# Estimates from a network trained on simulations for known or invented materials

With ML-r2SCAN, we obtain for Al$_2$TiO$_5$ (dialuminium titanium pentaoxide) (space group P2$_1$, no. 4) an unsigned hydrostatic piezo coefficient d$_h$ of 0.54 pC/N.
Calculations on Ba4Sc6O12S (space group I-43m) with ML-r2SCAN yield an unsigned hydrostatic piezo coefficient d$_h$ of 0.11 pC/N.
Calculations on Mg$_2$HfGeO$_6$ (space group R3, no. 146) with ML-r2SCAN yield an unsigned hydrostatic piezo coefficient d$_h$ of 1.38 pC/N.
With ML-r2SCAN+U and HSE06, we obtain for VFe$_2$Cu$_2$O$_7$ (space group Imm2, no. 44) an unsigned hydrostatic piezo coefficient d$_h$ of 1.28 pC/N.